Within ML-DFT (r2SCAN), the GaP (110)/VIr interface is found to have an areal energy density of the interface of 0.99 J m-2.

the Si (111)/ScRh interface was studied in ML-DFT (r2SCAN), where its areal energy density of the interface equals 0.20 J m-2.